Machine-learning estimates, not calculations

ML-estimated r2SCAN meta-GGA run on 3C-SiC, diffusion of interstitial nickel, q = +1 finished: migration barrier = 1.66 eV
estimated HSE06 hybrid DFT run on θ-Al2O3, diffusion of interstitial selenium, q = +2 finished: migration barrier = 0.66 eV
ML-predicted r2SCAN meta-GGA run on wurtzite BeO, diffusion of interstitial gallium, q = +3 finished: migration barrier = 1.44 eV